Estimates for ideal, clean interfaces

Calculations on Cmcm CaAg(001) on Pm-3n Mo3Ga(110) with ML-estimated r²SCAN+rVV10 yield a work per unit area to separate the interface into two free surfaces of 2.41 J/m². With ML-estimated r²SCAN+rVV10, we obtain for P63/mmc Pm(0001) on Cmcm ZrSi(111) a work per unit area to separate the interface into two free surfaces of 2.58 J/m². With ML-estimated r²SCAN+rVV10, we obtain for P-3m1 Ba3MgNb2O9(0001) on F-43m SiGe(110) a work per unit area to separate the interface into two free surfaces of 1.12 J/m². Calculations on the AuZn(111)/TiO(20-1) interface with ML-estimated r²SCAN+rVV10 yield a work per unit area to separate the interface into two free surfaces of 2.36 J/m².